# Neural-network predictions for possibly hypothetical materials (not calculations)

calcium pyroarsenate (Ca2As2O7) (space group P-1, triclinic) by ML-r2SCAN → rigidity modulus 38.5 GPa
P-3m1 Li2CeP2(0001) on Fd-3m Si(111) by ML-r2SCAN+rVV10 (remark: this method failed a lab check) → work of separation 1.46 J/m2
1L SnS2 supported on Zn(10-10) by ML-r2SCAN+rVV10 with HSE06 band edges (remark: this method failed a lab check) → n-type SBH 0.18 eV
Sr3HfO5 (space group I4/mcm, tetragonal), (112)-oriented surface, from the bulk band edges by ML-HSE06 → ionization energy 3.26 eV